Approximate values from a learned model for materials that may not exist (not calculations)

ML-r²SCAN gives SnZnAsP (Cc) (at T = 300 K) a phonon thermal conductivity of the isotopically pure crystal of 23.4 W/mK. ML-RPBE gives RuTi2Nb(001) surface (Pmmn) an energy of hydrogen adsorption with the revised Perdew–Burke–Ernzerhof (RPBE) functional of -0.91 eV. ML-r²SCAN+rVV10 gives TaInSe2S2(100) surface (C2) (from the bulk band edges) an ionization potential of 6.13 eV. ML-r²SCAN+rVV10 gives tetragonal SnO2(100) on top of cubic CdF2(111) (remark: this method failed a lab check) an ideal work of separation of 1.31 J/m². ML-r²SCAN+rVV10 with HSE06 band edges gives a film of orthorhombic CoB(001) on orthorhombic PbBr2(001), lattice match 2 (remark: this method failed a lab check) an Ec − EF at the interface of 1.00 eV. ML-RPBE predicts that Au3PtCu12Ga2Al6(116) surface (I4mm) has an energy of oxygen adsorption with the revised Perdew–Burke–Ernzerhof (RPBE) functional of -0.38 eV. ML-HSE06+SOC gives the Ga0.5625In0.4375As/Al0.6875Ga0.3125As0.75Sb0.25 interface, strained to GaSb (001) (remark: this method failed a lab check) a valence band offset of the first layer with respect to the second layer of 0.07 eV. ML-HSE predicts that Re3Te4F (C2/m) has an estimated energy band gap of 1.18 eV.